Estimates, from a fitted model

# ML-estimated static dielectric constant; ML-estimated forbidden gap [eV]; ML-estimated volume per atom [Å³]; ML-estimated thermal conductivity k [W/(m K)]
SrMg(GeO3)2: 8.9, 5.24, 12.5, 3.8
Yb2YMn4NiO13: 21.2, 1.44, 10.4, 3.0
LiMn2SbO4: 12.0, 2.74, 13.4, 2.5
ZnN2O6: 5.3, 4.50, 12.0, 2.0
BaCa4Ta4S15: 32.9, 1.62, 23, 0.78
Ca4Fe2H22CO20: 8.9, 3.44, 8.9, 1.7
Cu3Ni3Bi2H18C9: 7.4, 2.22, 10.2, 2.5
Pnma PrAlSe3: 17.5, 1.97, 24, 1.0
KCuP3O9: 5.7, 3.31, 13.5, 2.7
Tm2Se2S: 15.0, 2.33, 25, 2.2
Sr2TbI5Br2: 8.0, 3.96, 39, 0.46
Rb2Be2Ge2O7: 6.5, 5.48, 14.4, 2.7
K2AgPO4: 7.8, 3.68, 16.0, 1.1
SrDy2S2I3Br: 9.4, 3.15, 33, 0.8
LuCo2TaO6: 19.3, 2.52, 11.2, 2.9
SrVGeO4(OH): 11.7, 2.17, 11.8, 2.6
RbCuF3 (rubidium copper trifluoride): 7.0, 3.24, 14.4, 2.0
Pbam LaAlSiO5: 11.5, 7.15, 11.8, 4.3
barium bismuth niobium oxide (Ba3BiNb3O12): 62, 3.34, 14.7, 1.0
La4MgNi4WO14: 21.6, 2.84, 11.9, 2.7
bismuth yttrium vanadium oxide (Bi0.07Y0.93VO4): 11.9, 3.50, 13.4, 7.4
Ba5V2Sb2O15: 12.8, 3.28, 15.7, 1.6
Be4N2.4Br3.6O19: 5.5, 4.45, 13.5, 2.0
Ca4Sb2O9: 11.6, 4.47, 13.0, 4.5
samarium manganese oxide (Sm12MnO20): 18.3, 3.09, 14.9, 2.3
CrBiWAgO8: 29.2, 2.17, 13.3, 1.1
P-421m Sr2CuGe2O7: 8.9, 2.99, 14.8, 2.9
strontium manganese cobalt oxide (SrMnCoO6): 13.4, 0.82, 12.4, 3.5
Si3Ni2F16: 4.19, 5.98, 11.4, 3.8
cubic iron manganese oxide (Fe0.837Mn0.093O) (Fm-3m): 20.9, 1.27, 10.2, 4.1
IF3 (iodine(III) fluoride): 5.3, 3.13, 17.3, 1.1
SrLa2PtO6: 18.4, 2.28, 14.4, 2.2